Within ML-r²SCAN, a dilute Zr solute in Sc in Pm-3n is found to have a heat of solution from its element of 0.31 eV.

Sr₀.₃₂Hf₀.₃Zr₀.₂₇Al₀.₁₁O₁.₆₂₅ glass was studied in ML-r²SCAN (remark: a learned potential made the glass), where its static dielectric constant equals 16.2.

monoclinic Y₅Ge₄ in C2/m, #12 was studied in ML-r²SCAN, where its plasma frequency equals 2.02 eV.

amorphous Te35Ge12Se53 was studied in ML-r2SCAN with HSE06's shift (remark: a learned potential made the glass; this method failed a lab check), where its estimated Tauc gap equals 1.02 eV.

Within ML-r2SCAN with HSE06 band edges, Cu2As on InAlAs2(001) (remark: this method failed a lab check) is found to have an electron barrier of 0.66 eV.

Fm-3m KCl(100) on P63/mmc MoTe2(0001), fit 2 was studied in ML-r2SCAN+rVV10 with HSE06 band edges, where its valence offset (film less substrate) equals -2.26 eV.

the HfTi/amorphous SiO₂ interface was studied in ML-r²SCAN (remark: a learned potential made the glass), where its unrelaxed work of separation equals 3.51 J/m².

amorphous Al61Co33Hf6 oxide was studied in ML-r²SCAN (remark: a learned potential made the glass), where its static dielectric constant equals 10.9.

Within ML-r²SCAN, orthorhombic CsKAlAuO₄ in Ibca, #73 is found to have a static permittivity of 7.7.

the YRh/3C-SiC(100) interface was studied in ML-r²SCAN, where its interface energy equals 1.12 J/m².

orthorhombic Rb₂Mn₂InO₈ in Pmn2₁, #31 was studied in ML-GGA-PBEsol, where its energy of formation equals -1.56 eV per atom.

Within ML-r2SCAN+rVV10, triclinic ordered OsSb₀.₅P₃.₅ in P1, #1 is found to have a shear modulus of 114 GPa.